According to ML-r²SCAN+rVV10, wolframite-type ZnWO4 (010) with a Cu (111) overlayer (remark: this method failed a lab check) has a work of separation of 0.84 J/m².